- Fe [P63/mmc], dilute P impurity: ML-r2SCAN enthalpy of dissolution of the solute from its elemental form -0.63 eV
- BaSrMgMn3As4 [P42/nnm]: ML-r2SCAN+rVV10 (remark: without LO-TO splitting) highest Γ-point phonon frequency 279 cm^-1
- TiPt3 on top of CdTe(001): ML-r2SCAN interface energy 0.96 J/m2
- Rb2Cu3F12 [P-1]: ML-PBEsol+U static dielectric constant κ 8.6
- (HfO2)0.43(TeO2)0.43(SiO2)0.14 glass: ML-r2SCAN+rVV10 (remark: a learned potential made the glass) density ρ 6.36 g/cm^3
- bilayer VRhTe4: ML-r2SCAN+rVV10 (remark: this method failed a lab check) work of adhesion (Wad) 0.417 J/m2
- antiperovskite Sr3BiN(110) on top of tetragonal BaCu2O2(001), fit 2: ML-r2SCAN+rVV10 (remark: this method failed a lab check) ideal work of separation (W_sep) 1.38 J/m2
- SiLa4Ti4Se15 [P-3]: ML-r2SCAN (remark: without LO-TO splitting) highest Γ-point phonon frequency 414 cm^-1
- YMn3ReTc2Te3N2 [I4mm]: ML-r2SCAN shear modulus G 47.6 GPa
- Zr3WN6 [Ia-3]: ML-r2SCAN formation energy per atom -1.38 eV atom⁻¹
- Ba2GeO4 [P21/c], La on Ba's site: ML-HSE06 (remark: further charges may be stable) ε(-1/0) − Ev 4.65 eV
- (101)-oriented HfTa2Co surface [P4/mmm]: ML-r2SCAN E_ads(N) from r2SCAN -3.09 eV
- (010)-oriented TaWO4 surface [Pbcn]: an ML model of the study of adsorption in HSE06+D4 (starting from r2SCAN's structures) N* adsorption energy ΔE_ads (hybrid DFT, HSE06+D4) -0.16 eV
- NaCd14In [Amm2]: ML-r2SCAN formation energy per atom -0.02 eV atom⁻¹
- Zr2Fe5SiGeMo2 [Fm-3m]: ML-r2SCAN bulk modulus B 172 GPa
- CuHg2AlS4 [I-4]: ML-r2SCAN+rVV10 mean linear CTE at 300 K 7.1 10⁻⁶/K
- Mn2Sn3O8 [Pma2]: ML-r2SCAN+U conduction-band effective mass 0.29 m0
- BaCa14Mg [Amm2]: ML-r2SCAN plasma energy 2.15 eV
- amorphous Zr36Y34Hf30 oxide: ML-r2SCAN with HSE06's shift (remark: a learned potential made the glass; this method failed a lab check) estimated Tauc optical gap 5.28 eV
- Hf11CN16 [Pm]: ML-r2SCANh formation energy per atom -1.68 eV atom⁻¹
- (HfO2)0.526(TiO2)0.331(Al2O3)0.143 glass: ML-r2SCAN (remark: a learned potential made the glass) zero-frequency dielectric constant 18.7
- CeMoCl6 [P312]: ML-r2SCAN+U estimated Eg 1.36 eV
- K2ZnSnCl6 [R3]: ML-r2SCAN+U+rVV10 conduction-band effective mass 0.85 m0
- BaGe7N10 [Pc], (010) surface, from the bulk band edges: ML-r2SCAN ionization energy 6.02 eV
- Li3AgTe2 [Ibam]: ML-r2SCAN+rVV10 estimated Eg 2.18 eV
- (013)-oriented CaVO3 surface [Pnma]: ML-RPBE hydrogen adsorption energy calculated with the RPBE functional -0.33 eV
- SrTa2Si4O14 [I222]: ML-r2SCANh (remark: without LO-TO splitting) highest Γ-point phonon frequency 1144 cm^-1
- Ca2La2Ti9S16 [Imma]: ML-r2SCAN estimated Eg 0.00 eV
- NbMnSe5 in bilayer form: ML-r2SCAN+rVV10 (remark: this method failed a lab check) work of adhesion (Wad) 0.376 J/m2
- Ag2FeSiTe4 [I-42m], F dopant on a Te site (FTe), in the growth regime where the defect forms most readily: ML-r2SCAN+rVV10 with HSE06 band edges (remark: further charges may be stable) ΔHf (EF = E_VBM + Eg/2) 1.93 eV
- NiFe8Te8 [Cmm2], (100) surface: ML-r2SCAN electron work function 4.72 eV
- Li6Si3Br2 [I4/mmm]: ML-HSE06 estimated Eg 0.41 eV